Mg1 Se1 (P42/mnm); ML-r²SCAN; effective hole mass 1.46 m_e
K2NaAlSb2 (Ibam); ML-r2SCAN+rVV10; effective hole mass 1.13 m_e